Q: What does ML-r²SCAN give for the interchange of one Ni atom and one La atom in La₂Ni [Pnma, No. 62] (charge: 0)?
A: The defect formation energy E_form of a closely spaced antisite pair is 3.07 eV.